Surrogate-model predictions

Compound & Theory & Remark & Work of separation (WoS) [J m⁻²] \\
\hline
cubic KMgF$_{3}$(110) with a cubic ZrC(100) overlayer & surrogate r²SCAN+rVV10 & this method failed a lab check: work of separation & 0.81 \\
P63/mcm Hf5Si3(10-10) on P6/mmm ScB2(0001) & surrogate r²SCAN+rVV10 & - & 5.54 \\
F-43m ZnSe(100) on F-43m GaP(110) & surrogate r²SCAN+rVV10 & - & 0.86 \\
orthorhombic PbCl$_{2}$(001) with a hexagonal PdTe(10$\bar{1}$1) overlayer & surrogate r²SCAN+rVV10 & this method failed a lab check: work of separation & 0.39 \\